Estimates for ideal, clean interfaces

ML-predicted r²SCAN+rVV10 gives Pm-3m VRh3(110) on Fm-3m NbN(100) a work of separation (WoS) of 3 J m-2.
ML-predicted r²SCAN+rVV10 gives Co2FeAl(110)/NdRhO3(001) (remark: this method failed a lab check: work of separation) a work of separation (WoS) of 3.07 J m-2.
ML-predicted r²SCAN+rVV10 predicts that Mo2GaC(10-12)/hexagonal MoTe2(0001) (remark: this method failed a lab check: work of separation) has a work of separation (WoS) of 0.94 J m-2.
ML-predicted r²SCAN+rVV10 gives Re(0001) on TeO2(101) (paratellurite structure) (remark: this method failed a lab check: a work of adhesion's change between two substrates) an interfacial cleavage energy of 1.59 J m-2.